Machine-learning estimates, not calculations

estimated r²SCAN+rVV10 gives HoS (100) [Fm$\bar{3}$m]/LaCu$_2$ (10$\bar{1}$1) [P6/mmm] a work of separation W$_{sep}$ of 1.46 J/m^2.
estimated r²SCAN+rVV10 predicts that YAg (110) [Pm$\bar{3}$m]/NaCl (100) [Fm$\bar{3}$m] (remark: this method failed a lab check: work of separation) has a work of separation W$_{sep}$ of 0.41 J/m^2.
estimated r²SCAN+rVV10 predicts that ZrRh$_3$ (110) [Pm$\bar{3}$m]/Mo (111) [Im$\bar{3}$m] has a work of separation W$_{sep}$ of 5.43 J/m^2.
estimated r²SCAN+rVV10 predicts that Zr$_5$Te$_4$ (110) [I4/m]/BaZnF$_4$ (110) [Cmc2$_1$] (remark: this method failed a lab check: work of separation) has a work of separation W$_{sep}$ of 0.84 J/m^2.
estimated r²SCAN+rVV10 predicts that LaMg$_2$ (100) [Fd$\bar{3}$m]/Ti$_2$InN (0001) [P6$_3$/mmc] has a work of separation W$_{sep}$ of 2.55 J/m^2.
estimated r²SCAN+rVV10 predicts that Nb$_2$O$_5$ (100) [C2/c]/ZnAs (001) [Pbca] has a work of separation W$_{sep}$ of 0.58 J/m^2.
estimated r²SCAN+rVV10 predicts that In (101) [I4/mmm]/NiSi$_2$ (111) [Fm$\bar{3}$m] has a work of separation W$_{sep}$ of 1.3 J/m^2.
estimated r²SCAN+rVV10 gives P-3m1 Ge2Sb2Te5(0001) on Cmcm DyCl3(010) a work of separation W$_{sep}$ of 0.2 J/m^2.
estimated r²SCAN+rVV10 gives CoGa (110) [Pm$\bar{3}$m]/Cu$_2$CdSnTe$_4$ (001) [I$\bar{4}$2m] (remark: this method failed a lab check: work of separation) a work of separation W$_{sep}$ of 1.29 J/m^2.
estimated r²SCAN+rVV10 gives HfN (001) with an AgMg (110) overlayer (remark: this method has passed no lab check, and failed one on pairs that react) a work of separation W$_{sep}$ of 1.76 J/m^2.
estimated r²SCAN+rVV10 predicts that WSi$_2$ (001) [I4/mmm]/Ba$_2$SnO$_4$ (001) [I4/mmm] (remark: this method failed a lab check: work of separation) has a work of separation W$_{sep}$ of 1.14 J/m^2.
estimated r²SCAN+rVV10 predicts that Fm-3m Cu(110) on R-3m RbTbSe2(10-14) (remark: this method failed a lab check: work of separation) has a work of separation W$_{sep}$ of 0.97 J/m^2.
estimated r²SCAN+rVV10 predicts that Pm-3m BaMoO3(100) on P63/mmc Hf(10-11) has a work of separation W$_{sep}$ of 3.68 J/m^2.
estimated r²SCAN+rVV10 gives R-3m KErS2(0001) on R-3m SrCN2(11-20) a work of separation W$_{sep}$ of 0.32 J/m^2.
estimated r²SCAN+rVV10 predicts that TiTc (110) [Pm$\bar{3}$m]/PbS (100) [Fm$\bar{3}$m] (remark: this method failed a lab check: work of separation) has a work of separation W$_{sep}$ of 2.85 J/m^2.
estimated r²SCAN+rVV10 gives BeO (0001)A [P6$_3$mc]/SmSI (0001) [R$\bar{3}$m] a work of separation W$_{sep}$ of 0.26 J/m^2.
estimated r²SCAN+rVV10 gives ZrAl$_3$ (001) [I4/mmm]/NiSb$_2$ (010) [Pnnm] a work of separation W$_{sep}$ of 2.07 J/m^2.
estimated r²SCAN+rVV10 gives MgAg (100) [Pm$\bar{3}$m]/ScAl$_3$ (110) [Pm$\bar{3}$m] a work of separation W$_{sep}$ of 2.12 J/m^2.
estimated r²SCAN+rVV10 gives Cr$_3$C (010) [Pnma]/GaAs (110) [F$\bar{4}$3m] (remark: this method failed a lab check: work of separation) a work of separation W$_{sep}$ of 3.17 J/m^2.
estimated r²SCAN+rVV10 gives MgTe (10$\bar{1}$0) [P6$_3$mc]/BaAl$_2$O$_4$ (0001) [P6$_3$22] a work of separation W$_{sep}$ of 1.18 J/m^2.
estimated r²SCAN+rVV10 gives RuS$_2$ (100) [Pa$\bar{3}$]/InGaO$_3$ (0001) [P6$_3$/mmc] a work of separation W$_{sep}$ of 1.26 J/m^2.
estimated r²SCAN+rVV10 predicts that Ti (0001) [P6$_3$/mmc]/Cs$_2$ZrCl$_6$ (100) [Fm$\bar{3}$m] (remark: this method failed a lab check: work of separation) has a work of separation W$_{sep}$ of 0.35 J/m^2.
estimated r²SCAN+rVV10 predicts that Pm-3m MgAg(111) on P4/nmm Ta2Se(001) has a work of separation W$_{sep}$ of 0.75 J/m^2.
estimated r²SCAN+rVV10 gives P4/nmm PbClF(001) on P-4m2 InGaAs2(001) [zincblende (100)] a work of separation W$_{sep}$ of 0.54 J/m^2.